Formula  Symmetry  Case  Theory  Remark  Result
ordered Cd0.5Zn0.5SiAs2  I-4, No. 82  dysprosium atom occupying a zinc lattice site  an ML model of the study of a defect (r2SCAN, against HSE06's band edges)  further charges may be stable  defect's formation energy in mid-gap, under the growth that favours it 2.18 eV
GeZrAs2  P-3m1, No. 164  -  ML-r²SCAN  -  shear modulus 50 GPa
Na2CdGe2S6  Cc, No. 9  -  ML-r²SCAN  -  electronic permittivity 4.41
Ca5Se3SO  P4_322, No. 95  -  ML-r²SCAN  -  hole mass 1.05 m_e